ML-r2SCAN+rVV10 gives Tl2Pb(SeO4)2 (R-3m) a hole mass of 2.6 m_e.

ML-DFT (r2SCAN) predicts that Sr4Pr4TmTaO14 (P-1) has a hole mass of 6 m_e.

ML-r2SCAN+U predicts that MnAlWO6 (I4mm) has a hole mass of 2.2 m_e.

ML-DFT (r2SCAN) gives KNaSiO3 (P21/c) a hole mass of 9 m_e.

ML-DFT (r2SCAN) predicts that Si2P3H (Cmc21) has a hole mass of 0.7 m_e.

ML-r2SCAN+U gives V11Ni4W2Au2O39 (Pc) a hole mass of 16 m_e.

ML-DFT (r2SCAN) gives MgZn2O3 (Imm2) a hole mass of 1.8 m_e.

ML-r2SCAN+rVV10 gives Cs2Rb5SrI3Cl6 (P21) a hole mass of 6 m_e.

ML-DFT (r2SCAN) predicts that Pb2B2O5 (P1) has a hole mass of 2.8 m_e.

ML-r2SCAN+rVV10 predicts that Rb3Sc3USe8 (R-3m) has a hole mass of 7 m_e.

ML-r2SCAN+rVV10 predicts that CsErMg3Mn2Se7 (Cm) has a hole mass of 2.5 m_e.

ML-r2SCAN+U predicts that Mg11Mo12O48 (P-1) has a hole mass of 29 m_e.

ML-r2SCAN+rVV10 predicts that Cs4P2Se9 (C2/c) has a hole mass of 5 m_e.

ML-r2SCAN+rVV10 gives K5TlF6 (C2/m) a hole mass of 7 m_e.

ML-DFT (r2SCAN) gives MgZnHfO4 (Imma) a hole mass of 2.0 m_e.

ML-DFT (r2SCAN) predicts that RbRhSeO6 (P312) has a hole mass of 5 m_e.

ML-r2SCAN+rVV10 gives Rb2CdZrS4 (Fddd) a hole mass of 2.0 m_e.

ML-r2SCAN+U predicts that Li2CaUF8 (I-4) has a hole mass of 47 m_e.

ML-DFT (r2SCAN) predicts that Nb2O5 (P212121) has a hole mass of 5 m_e.

ML-r2SCAN+rVV10 predicts that La5GaSe8 (I-4) has a hole mass of 0.8 m_e.

ML-r2SCAN+U gives CdGaCoF7 (Immm) a hole mass of 23 m_e.

ML-DFT (r2SCAN) predicts that Ca5Sn2Sb (I4/mcm) has a hole mass of 0.6 m_e.

ML-DFT (r2SCAN) predicts that Ge4Si5O18 (C2/c) has a hole mass of 10 m_e.

ML-r2SCAN+U gives KCo(SeO4)2 (P-1) a hole mass of 6 m_e.